Estimates, from a fitted model

Columns: ML-estimated direct band gap [eV]; ML-estimated thermal conductivity κ [W/(m K)]; ML-estimated linear thermal expansion coefficient [10⁻⁶/K]
bismuth selenide chloride: 1.74 0.98 20.4
Cs2BeCl4: 7.55 0.71 38.1
Tb0.25La1.75O3: 5.72 2.61 10.5
Ge1 Sb6 Se10: 0.85 0.73 17.6
Ga1 Nb1 S4: 2.22 2.31 10.9
Li1 P1 Sn1: 1.62 3.93 15.9
Cs3 Fe1 S4: 1.92 0.90 26.4
Cs0.8Rb0.2O1.87: 2.12 0.77 33.8
Ti0.87Hf0.13Se2: 0.42 2.81 16.2
As1 Sr1: 1.65 2.12 15.8
Br1 Ir1 Sn1: 1.60 3.27 11.2
ZrCu3NF7: 3.33 0.77 16.8
Mo1 N3 Pr1 (space group No. 161): 1.96 7.1 9.1
Ge0.5Sn0.5S: 1.46 1.09 13.5
InAsS: 1.65 2.52 14.2